Estimated by a model fitted to DFT

I4/mcm CoSn2(110) on I4/mmm MoSi2(110) by ML-estimated r²SCAN+rVV10 => work of separation 2.17 J/m²